CsDyPaB3O9 (Cm), (1 1 -1) facet, from the bulk band edges
functional: ML-r²SCAN+rVV10
remark: 4f levels left out
ionization potential (IP): 6.6 eV

Cs3Al2Br9 (P-3m1), (0001) surface, from the bulk band edges
functional: ML-r²SCAN+rVV10
ionization potential (IP): 6.3 eV

niobium(V) oxytriiodide (NbOI3) (Cm), (1 1 0) facet, from the bulk band edges
functional: ML-HSE06
ionization potential (IP): 6.4 eV

Mg2Rh2O5 (Cmcm), (1 0 1) facet, from the bulk band edges
functional: ML-HSE06
ionization potential (IP): 5.3 eV